Estimated by a model fitted to DFT

ML-r2SCAN+rVV10 gives Li (110)/TiS2 (0001) (remark: this method failed a lab check: work of separation) a work of separation of 2.3 J/m².
ML-r2SCAN+rVV10 gives Ca3PN (100)/RuSi (100) a work of separation of 2 J/m².
ML-r2SCAN+rVV10 gives Pnma Ni3B(001) on Fm-3m NbC(100) a work of separation of 3.3 J/m².
ML-r2SCAN+rVV10 predicts that LaSb (100)/trigonal GeO2 (10-11) (remark: this method failed a lab check: work of separation) has a work of separation of 1.7 J/m².